Q: What does ML-r2SCAN+U give for double perovskite Ca2NiWO6?
A: The mean electron effective mass is 3.8 electron masses.

Q: What does ML-r2SCAN+rVV10 give for F6 Fr5 Nb1 O4 Sn2 (Pbcm)?
A: The mean electron effective mass is 1.61 electron masses.

Q: What does ML-r2SCAN+rVV10 give for Au1 Ba1 Gd1 Se3 (Cmcm)?
A: The mean electron effective mass is 0.91 electron masses.

Task: estimate the ML-r2SCAN result for Cs6TlGaSb4 (P21/m).
Answer: mean electron effective mass 1.10 electron masses

Task: estimate the ML-r2SCAN+rVV10 result for Cs3 Na4 Rb1 Te12 Zr4 (P21/c).
Answer: mean electron effective mass 1.48 electron masses

Q: What does ML-r2SCAN+rVV10 give for Br4 K1 Nb1 O1 (C2)?
A: The mean electron effective mass is 2.14 electron masses.

Task: estimate the ML-r2SCAN result for Cr3 Mg2 Se8 Y1 (R-3m).
Answer: mean electron effective mass 0.96 electron masses

Task: estimate the ML-r2SCAN result for CdZnF4 (I41/a).
Answer: mean electron effective mass 0.44 electron masses